Rough figures, taken from calculations and perturbed at random

approximate HSE06 run on monoclinic HfO2, Ba_Hf-F_i pair (remark: Ba_Hf–F_i can rearrange into a lower defect) finished: energy of the 0/-1 transition above the valence band top = 0.58 eV
approximate HSE06 run on Cu2O (Pn-3m), magnesium atom occupying a copper site paired with zinc replacing a copper atom (remark: the host may rearrange around Mg_Cu–Zn_Cu(+1)) finished: +2/+1 level relative to the VBM = 0.24 eV
approximate HSE06 run on bulk 2H-WS2, missing S atom next to a H interstitial finished: transition level above valence band (+1/0) = 0.59 eV
approximate HSE06 run on 3C-GaP, gallium vacancy paired with a vacancy on the phosphorus site finished: transition level above valence band (0/-2) = 0.41 eV
approximate HSE06 run on MgO (Fm-3m), O monovacancy and a vacancy left by a missing Mg atom on neighbouring sites finished: position of the -1/-2 level above the VBM = 4.99 eV
approximate HSE06 run on α-Al2O3, 1NN complex of the La_Al substitutional defect with a single H interstitial finished: (+1/-1) level measured from the valence band maximum = 5.97 eV
approximate HSE06 run on 2H-MoS2, first-neighbour pair formed by an extra H atom between lattice sites and the Cl-on-S substitution finished: ε(+2/0) − E_V = 0.7 eV
approximate HSE06 run on 4H-SiC, B at a C site beside B on the C site finished: transition level above valence band (+1/0) = 0.44 eV
approximate HSE06 run on fluorite CaF2, Na_Ca-O_F complex (remark: the host may rearrange around Na_Ca–O_F(+1); the host may rearrange around Na_Ca–O_F(0)) finished: ε(+1/0) above the valence band maximum = 2.43 eV
approximate HSE06 run on wurtzite GaN, nearest-neighbour pair of one In atom in place of a host Ga atom and C on the N sublattice finished: position of the 0/-1 level above the VBM = 1.25 eV
approximate HSE06 run on Hf0.5Zr0.5O2 in hafnia's polar orthorhombic form, with Hf and Zr in alternate (001) planes, Ga_Hf-Si_Hf complex (remark: the host may rearrange around Ga_Hf–Si_Hf(+1); the host may rearrange around Ga_Hf–Si_Hf(+2)) finished: transition level above valence band (+2/+1) = 0.12 eV
approximate HSE06 run on β-Ga2O3, nearest-neighbor pair of substitutional Be on the Ga sublattice and substitutional Be on the Ga sublattice (remark: the host may rearrange around Be_Ga–Be_Ga(+2); the host may rearrange around Be_Ga–Be_Ga(+1)) finished: transition level for +2/+1 relative to the VBM = 0.5 eV
approximate HSE06 run on diamond, Al substituting for C with a single N atom replacing C as its nearest neighbour finished: (-1/-2) level measured from the valence band maximum = 4.96 eV
approximate HSE06 run on diamond cubic Si, nearest-neighbour pair of an interstitial Cr atom and Al on the Si sublattice finished: +1/0 thermodynamic level (from VBM) = 0.23 eV
approximate HSE06 run on zinc-blende CdTe (F-43m), F_Te-V_Cd pair finished: energy of the +1/-1 transition above the valence band top = 0.68 eV
approximate HSE06 run on wurtzite ZnO, Ag_Zn-V_Zn complex finished: ε(-2/-3) referenced to the valence band edge = 2.32 eV
approximate HSE06 run on wurtzite AlN, Ga_Al-N_i complex finished: +1/0 charge-state transition energy above the VBM = 2.22 eV
approximate HSE06 run on cubic Y2O3 (Ia-3), Zn on the Y site finished: 0/-1 charge-state transition energy above the VBM = 1.12 eV
approximate HSE06 run on zinc-blende GaAs, Sn on Ga's site next to interstitial H finished: ε(+2/0) − E_V = 0.6 eV
approximate HSE06 run on monoclinic ZrO2 (P21/c), F_i defect and a single N atom replacing O on neighbouring sites (remark: N_O–F_i(+4) can rearrange into a lower defect; the host may rearrange around N_O–F_i(+4); N_O–F_i(+3) can rearrange into a lower defect; the host may rearrange around N_O–F_i(+3); N_O–F_i can rearrange into a lower defect) finished: transition level above valence band (+4/+3) = 0.73 eV
approximate HSE06 run on zircon-type ZrSiO4, Zr vacancy (remark: v_Zr(-4) may not be converged) finished: (-2/-4) level measured from the valence band maximum = 2.2 eV
approximate HSE06 run on alpha-quartz SiO2 (P3221), complex of an As_Si substitution and a vacancy on the O site (remark: at or just beyond a band edge in HSE06) finished: thermodynamic -1/-2 level above the valence band = 7.32 eV